Compound  Method  Remark  Estimated Tauc gap [eV]
glassy Si₀.₈₅Zr₀.₁₅OxNy (N/(N+O) = 0.24)  ML-r²SCAN with HSE06's shift  a learned potential made the glass; this method failed a lab check  4.36
glassy Ti₀.₄₈Ta₀.₂₉Mg₀.₂₃O₁.₉₁₅  ML-r²SCAN with HSE06's shift  a learned potential made the glass; this method failed a lab check  4.26
glassy Si₀.₈₁Y₀.₁₉OxNy (N/(N+O) = 0.2)  ML-r²SCAN with HSE06's shift  a learned potential made the glass; this method failed a lab check  5.40
glassy Si₀.₃₅Ca₀.₃P₀.₁₉B₀.₁₆O₁.₇₁₅  ML-r²SCAN with HSE06's shift  a learned potential made the glass; this method failed a lab check  7.06
glassy Zn₀.₆₂W₀.₁₆Si₀.₁₃Hf₀.₀₉O₁.₅₄  ML-r²SCAN with HSE06's shift  a learned potential made the glass; this method failed a lab check  4.03
glassy Ti₀.₅₁Y₀.₄₉O₁.₇₅₅  ML-r²SCAN with HSE06's shift  a learned potential made the glass; this method failed a lab check  4.38
amorphous Si57Sr29Fe14 oxynitride with 25% N  ML-r²SCAN with HSE06's shift  a learned potential made the glass; this method failed a lab check  4.25
glassy Se₄₉Si₅₁  ML-r²SCAN with HSE06's shift  a learned potential made the glass; this method failed a lab check  1.88
glassy Hf₀.₈₃Y₀.₁₇O₁.₉₁₅  ML-r²SCAN with HSE06's shift  a learned potential made the glass; this method failed a lab check  5.49
glassy Ta₀.₃₃La₀.₂₇Al₀.₂₂Hf₀.₁₈O₁.₉₂  ML-r²SCAN with HSE06's shift  a learned potential made the glass; this method failed a lab check  5.10
amorphous Se39Al13Ga20As28  ML-r²SCAN with HSE06's shift  a learned potential made the glass; this method failed a lab check  1.63
glassy Zr₀.₅₅Ti₀.₃₃Si₀.₁₂O₂  ML-r²SCAN with HSE06's shift  a learned potential made the glass; this method failed a lab check  4.37